Machine-learning estimates, not calculations

Formula, Space group, System, Functional, Remark, Result
monoclinic ZrO2, -, "extra, interstitial O atom beside Si at an O site", ML-predicted HSE06, shallow levels aren't counted, ε(+4/+2) referenced to the valence band edge 2.59 eV
bixbyite In2O3, Ia-3, Ge_In-S_O complex, ML-predicted HSE06, -, binding energy in the neutral charge state 0.36 eV
rutile TiO2, -, Ni interstitial beside a Mg_Ti substitution, estimated HSE06, -, binding energy (positive if they attract) (Mg_Ti(-2) + Ni_i(+1) → Mg_Ti–Ni_i(-1)) 0.36 eV
quartz (SiO2), P3221, "extra, interstitial K atom beside a F_i interstitial", surrogate HSE06, -, pair binding energy at total charge -2 -0.13 eV
3C-SiC, F-43m, complex of Pd replacing a C atom and a N interstitial, ML-predicted HSE06, -, binding energy (positive if they attract) (Pd_C(+1) + N_i(0) → Pd_C–N_i(+1)) 1.67 eV
HfO2, Pca21, single C atom replacing O and a single Na interstitial side by side, ML-HSE06, -, binding energy for C_O(0) + Na_i(+1) → C_O–Na_i(+1) 0.39 eV
θ-Al2O3, -, "extra, interstitial Ni atom beside the Al vacancy", ML-estimated HSE06, -, pair binding energy for a Fermi level at mid-gap 3.32 eV
InP, F-43m, "C hopping via vacancies, zinc-blende, on P's site, paired with a vacancy of P, charge 0", ML-estimated r2SCAN, -, hopping barrier for long-range diffusion 2.21 eV